KAgPS3 (C2/m) was studied in ML-r2SCAN+rVV10, where its m<sub>h</sub> equals 1.11 m₀.
Within ML-r2SCAN, orthorhombic Cs<sub>4</sub>KO<sub>6</sub>Re (Cmc2<sub>1</sub>) is found to have a m<sub>h</sub> of 11.7 m₀.
Within ML-r2SCAN, Zr2Pd2InSb (I-42d) is found to have a m<sub>h</sub> of 1.00 m₀.
triclinic C<sub>6</sub>H<sub>16</sub>F<sub>2</sub>GeP<sub>2</sub> (P1) was studied in ML-r2SCAN+rVV10, where its m<sub>h</sub> equals 5.6 m₀.
trigonal B<sub>7</sub>Cl<sub>6</sub>CoMnMo<sub>4</sub>N<sub>7</sub>NiS<sub>8</sub> (P3) was studied in ML-r2SCAN+rVV10, where its m<sub>h</sub> equals 2.05 m₀.
triclinic MgO<sub>3</sub>Ti (P-1) was studied in ML-r2SCAN, where its m<sub>h</sub> equals 3.8 m₀.
Within ML-r2SCAN+rVV10, tetragonal FrNaS (P4/nmm) is found to have a m<sub>h</sub> of 1.90 m₀.
Within ML-r2SCAN+rVV10, monoclinic C<sub>14</sub>H<sub>12</sub>Br<sub>2</sub>MgN<sub>2</sub>O<sub>4</sub> (C2/c) is found to have a m<sub>h</sub> of 7.2 m₀.
Within ML-r2SCAN, orthorhombic BiInO<sub>3</sub> (Pbcn) is found to have a m<sub>h</sub> of 2.43 m₀.
orthorhombic BaOSZn (Cmcm) was studied in ML-r2SCAN, where its m<sub>h</sub> equals 0.80 m₀.
Within ML-r2SCAN+U, hexagonal Cs<sub>4</sub>F<sub>12</sub>Mn<sub>3</sub>Pd (P-62c) is found to have a m<sub>h</sub> of 17.2 m₀.
triclinic Ag<sub>2</sub>AlInS<sub>3</sub>Se (P1) was studied in ML-r2SCAN+rVV10, where its m<sub>h</sub> equals 1.14 m₀.
orthorhombic AlO<sub>6</sub>Sc<sub>2</sub> (Pnnm) was studied in ML-r2SCAN, where its m<sub>h</sub> equals 4.5 m₀.
monoclinic NH<sub>4</sub>Gd(Sc<sub>2</sub>O<sub>4</sub>)<sub>2</sub>·H<sub>2</sub>O (P2/c) was studied in ML-r2SCAN+rVV10, where its m<sub>h</sub> equals 3.5 m₀.
Within ML-r2SCAN+U, orthorhombic AgF<sub>15</sub>In<sub>2</sub>Sn<sub>3</sub> (Immm) is found to have a m<sub>h</sub> of 5.7 m₀.
Within ML-r2SCAN+rVV10, rhombohedral Ga<sub>3</sub>GeS<sub>4</sub>Si<sub>4</sub> (R3) is found to have a m<sub>h</sub> of 0.72 m₀.
tetragonal C<sub>4</sub>FeN<sub>6</sub> (P4<sub>2</sub>/mnm) was studied in ML-r2SCAN, where its m<sub>h</sub> equals 10.7 m₀.
Within ML-r2SCAN+rVV10, orthorhombic C<sub>8</sub>H<sub>8</sub>O<sub>4</sub>W (Aea2) is found to have a m<sub>h</sub> of 8.2 m₀.
cubic Cs<sub>2</sub>O<sub>8</sub>ReTc (Fm-3m) was studied in ML-r2SCAN, where its m<sub>h</sub> equals 10.2 m₀.
Within ML-r2SCAN, trigonal Ba<sub>3</sub>CdNb<sub>2</sub>O<sub>9</sub> (P-3m1) is found to have a m<sub>h</sub> of 1.69 m₀.
Within ML-r2SCAN, triclinic O<sub>5</sub>ScYZr (P1) is found to have a m<sub>h</sub> of 3.5 m₀.
Si2ON2 (Cmc21) was studied in ML-r2SCAN, where its m<sub>h</sub> equals 2.11 m₀.
Within ML-r2SCAN+rVV10, monoclinic AlS<sub>3</sub>Tl<sub>3</sub> (P2<sub>1</sub>/m) is found to have a m<sub>h</sub> of 0.53 m₀.
triclinic Ca<sub>2</sub>CoO<sub>8</sub>P<sub>2</sub> (P-1) was studied in ML-r2SCAN+U, where its m<sub>h</sub> equals 14.1 m₀.
Within ML-r2SCAN, monoclinic Cl<sub>3</sub>F<sub>3</sub>HfNa<sub>2</sub> (C2/c) is found to have a m<sub>h</sub> of 3.9 m₀.
monoclinic Br<sub>6</sub>OsPb (C2/c) was studied in ML-HSE06 with spin-orbit coupling where it matters, averaged at 300 K, over all directions, where its average effective mass of holes with the HSE06 hybrid functional equals 3.3 m₀.
triclinic BiNbO<sub>16</sub>Tl<sub>2</sub>V<sub>4</sub> (P1) was studied in ML-r2SCAN, where its m<sub>h</sub> equals 5.6 m₀.
trigonal CoFrO<sub>8</sub>S<sub>2</sub> (P-3) was studied in ML-r2SCAN+U, where its m<sub>h</sub> equals 6.8 m₀.
Within ML-r2SCAN, orthorhombic C<sub>3</sub>Ga<sub>3</sub>Ho (Cmce) is found to have a m<sub>h</sub> of 0.40 m₀.
Within ML-r2SCAN+rVV10, orthorhombic C<sub>4</sub>H<sub>4</sub>PdN<sub>3</sub>O<sub>3</sub> (Pmmm) is found to have a m<sub>h</sub> of 3.8 m₀.
Within ML-r2SCAN, monoclinic O<sub>6</sub>SeSr<sub>2</sub>Zn (P2<sub>1</sub>) is found to have a m<sub>h</sub> of 2.71 m₀.
orthorhombic CuS<sub>3</sub>V (Pnma) was studied in ML-r2SCAN, where its m<sub>h</sub> equals 1.34 m₀.